ML estimates for possibly hypothetical materials (not calculations):

| Formula | Space group | Theory | Result |
|---|---|---|---|
| Cu$_5$Zn$_8$ | I$\bar{4}$3m | ML-r2SCAN meta-GGA | heat of formation with spin-orbit effects included -0.10 eV per atom |
| BaCuGaZn | R3m | ML-r2SCAN meta-GGA | imaginary part of the dielectric constant due to interband transitions at 1 eV 23.8 |